Predictions of a model fitted to DFT for real and hypothetical materials (not calculations).

When the KTaO3–Bi0.5Y0.5ScO3 heterointerface grown on Sr0.5Ca0.5SnO3(001) is calculated with an ML model of a dielectric-dependent hybrid + SOC (remark: this method failed a lab check), the E_c(second layer) - E_c(first layer) is 1.4 eV.
When the PbHfO3–Ca0.5Ba0.5SnO3 heterointerface grown on Ba0.5Ca0.5HfO3(001) is calculated with an ML model of a dielectric-dependent hybrid + SOC (remark: this method failed a lab check), the E_c(second layer) - E_c(first layer) is -1.0 eV.
We ran an ML model of a dielectric-dependent hybrid + SOC on the β-Al1.25In0.5Ga0.25O3–β-Ga0.5Al1.5O3 heterointerface grown on β-In2O3(010) (remark: this method failed a lab check) and found that its E_c(second layer) - E_c(first layer) is 0.7 eV.
When the LaLu0.5Al0.5O3–NaNb0.75Ta0.25O3 heterointerface grown on NaTa0.25Sb0.75O3(001) is calculated with an ML model of a dielectric-dependent hybrid + SOC (remark: this method failed a lab check), the E_c(second layer) - E_c(first layer) is -3.3 eV.
We ran an ML model of a dielectric-dependent hybrid + SOC on the SrTi0.25Hf0.75O3–NaTaO3 heterointerface grown on PbHf0.25Sn0.75O3(001) (remark: this method failed a lab check) and found that its E_c(second layer) - E_c(first layer) is -0.7 eV.
We ran an ML model of a dielectric-dependent hybrid + SOC on LaYO3/PbHfO3 on BiIn0.5Y0.5O3(001) (remark: this method failed a lab check) and found that its E_c(second layer) - E_c(first layer) is -2.8 eV.
We ran an ML model of a dielectric-dependent hybrid + SOC on the β-Ga1.25Al0.75O3–β-In0.5Al1.5O3 heterointerface grown on β-Al0.5Ga1.5O3(001) (remark: this method failed a lab check) and found that its E_c(second layer) - E_c(first layer) is 0.1 eV.
When the β-Al0.25In0.5Ga1.25O3–β-Al1.25In0.5Ga0.25O3 heterointerface grown on β-Al1.5In0.5O3(001) is calculated with an ML model of a dielectric-dependent hybrid + SOC (remark: this method failed a lab check), the E_c(second layer) - E_c(first layer) is 0.6 eV.
We ran an ML model of a dielectric-dependent hybrid + SOC on the β-Al0.5In0.25Ga1.25O3–β-Ga1.25Al0.75O3 heterointerface grown on β-Al1.5In0.5O3(010) (remark: this method failed a lab check) and found that its E_c(second layer) - E_c(first layer) is 0.6 eV.
When the β-Ga1.5In0.5O3–β-AlGaO3 heterointerface grown on β-Ga2O3(010) is calculated with an ML model of a dielectric-dependent hybrid + SOC (remark: this method failed a lab check), the E_c(second layer) - E_c(first layer) is 1.6 eV.
We ran an ML model of a dielectric-dependent hybrid + SOC on BaTiO3/LaScO3 on PbTiO3(001) (remark: this method failed a lab check) and found that its E_c(second layer) - E_c(first layer) is 2.8 eV.
We ran an ML model of a dielectric-dependent hybrid + SOC on the BaTiO3–PbGe0.25Ti0.75O3 heterointerface grown on SrZrO3(001) (remark: this method failed a lab check) and found that its E_c(second layer) - E_c(first layer) is 0.0 eV.
We ran an ML model of a dielectric-dependent hybrid + SOC on PbHf0.75Ti0.25O3/NaNbO3 on KTa0.25Nb0.75O3(001) (remark: this method failed a lab check) and found that its E_c(second layer) - E_c(first layer) is -0.7 eV.
We ran an ML model of a dielectric-dependent hybrid + SOC on the β-Al0.25In0.5Ga1.25O3–β-Al1.25In0.5Ga0.25O3 heterointerface grown on β-Al0.25Ga1.75O3(−201) (remark: this method failed a lab check) and found that its E_c(second layer) - E_c(first layer) is 0.7 eV.
We ran an ML model of a dielectric-dependent hybrid + SOC on the β-Ga0.5Al1.5O3–β-Ga1.25Al0.75O3 heterointerface grown on β-Al0.5In0.25Ga1.25O3(−201) (remark: this method failed a lab check) and found that its E_c(second layer) - E_c(first layer) is -0.6 eV.
We ran an ML model of a dielectric-dependent hybrid + SOC on the Pb0.5Ca0.5ZrO3–Pb0.5Ca0.5SnO3 heterointerface grown on Ba0.5Sr0.5Zr0.75Hf0.25O3(001) (remark: this method failed a lab check) and found that its E_c(second layer) - E_c(first layer) is -1.7 eV.
We ran an ML model of a dielectric-dependent hybrid + SOC on NaTaO3/Ba0.5Ca0.5Hf0.75Ti0.25O3 on SrTiO3(001) (remark: this method failed a lab check) and found that its E_c(second layer) - E_c(first layer) is 0.4 eV.
We ran an ML model of a dielectric-dependent hybrid + SOC on the BiScO3–SrSn0.25Zr0.75O3 heterointerface grown on PbHfO3(001) (remark: this method failed a lab check) and found that its E_c(second layer) - E_c(first layer) is 1.6 eV.
When the Sr0.5Pb0.5Zr0.75Ti0.25O3–LaScO3 heterointerface grown on SrSnO3(001) is calculated with an ML model of a dielectric-dependent hybrid + SOC (remark: this method failed a lab check), the E_c(second layer) - E_c(first layer) is 1.8 eV.
When the PbTi0.5Zr0.5O3–Sr0.5Ba0.5HfO3 heterointerface grown on LSAT(001) is calculated with an ML model of a dielectric-dependent hybrid + SOC (remark: this method failed a lab check), the E_c(second layer) - E_c(first layer) is 1.5 eV.
When the β-AlGaO3–β-AlGa0.5In0.5O3 heterointerface grown on β-Ga2O3(001) is calculated with an ML model of a dielectric-dependent hybrid + SOC (remark: this method failed a lab check), the E_c(second layer) - E_c(first layer) is -0.8 eV.
When PbSnO3/Ba0.5Sr0.5TiO3 on PrScO3(001) is calculated with an ML model of a dielectric-dependent hybrid + SOC (remark: this method failed a lab check), the E_c(second layer) - E_c(first layer) is -0.1 eV.
When the β-AlGaO3–β-Ga0.5Al1.5O3 heterointerface grown on β-AlIn0.25Ga0.75O3(−201) is calculated with an ML model of a dielectric-dependent hybrid + SOC (remark: this method failed a lab check), the E_c(second layer) - E_c(first layer) is 0.4 eV.
When SrZrO3/SrZr0.75Hf0.25O3 on BaSnO3(001) is calculated with an ML model of a dielectric-dependent hybrid + SOC (remark: this method failed a lab check), the E_c(second layer) - E_c(first layer) is 0.1 eV.